Machine-learning estimates, not calculations

Calculations on L10 NbIr(110)/monoclinic Bi2In4S9(100) with ML-estimated r2SCAN+rVV10 (remark: this method failed a lab check: work of separation) yield a work of separation W_sep of 2.03 J/m2.